Properties predicted by machine learning for known or invented materials (not calculations)

Calculations on a substitutional C impurity at the N site (C(N)) in orthorhombic Al2InN3 (No. 36) with ML-r²SCAN with HSE06 band edges (remark: further charges may be stable) yield an acceptor ionization energy (-/0) of 1.51 eV.
With ML-r2SCAN, we obtain for the interface between PdSn4 and In2AsP(001) an interfacial energy of 0.56 J/m2.
Calculations on the tetragonal Al4Rh3Fe(001) surface (No. 123) with ML-PBEsol yield a work function φ of 4.31 eV.
Calculations on monoclinic ZnFeSi2Sb4 (No. 7) with ML-HSEsol yield a predicted E_gap of 0.90 eV.
Calculations on a neutral N vacancy in Mg3PN (Pm-3m) (N-rich) with ML-r2SCAN yield a formation enthalpy of 4.51 eV.
Calculations on a substitutional Zr impurity at the Y site (Zr(Y)) in orthorhombic YBO2Se (No. 36) with ML-r²SCAN with HSE06 band edges (remark: further charges may be stable) yield an acceptor ionization energy (-/0) of 3.00 eV.
Calculations on trigonal Ni6CaB4 (No. 164) with ML-r2SCAN yield a predicted E_gap of 0.00 eV.
With ML-r²SCAN+rVV10, we obtain for Fm-3m LaTe(100) on Pnma IrSi(101) (remark: this method failed a lab check) an interface separation energy of 2.14 J/m2.
Calculations on the interface between crystalline MoVN2 and a-ZrO2, interfacial oxygen 7 nm⁻² with ML-r2SCAN (remark: a learned potential made the glass; this method failed a lab check) yield a gate electrode EWF of 5.32 eV.
With ML-r2SCAN, we obtain for a neutral O-site vacancy (V(O)) in monoclinic NbAlO3 (No. 14) (O-rich regime) a formation enthalpy of 5.97 eV.
Calculations on the orthorhombic TaMgLiO3(011) surface (No. 44) with ML-r²SCAN+rVV10 yield an E_surf of 1.66 J/m2.
With ML-r2SCAN, we obtain for the interface between Ni3Cu and a-SiO2 (remark: a learned potential made the glass) an unrelaxed Wad of 0.72 J/m2.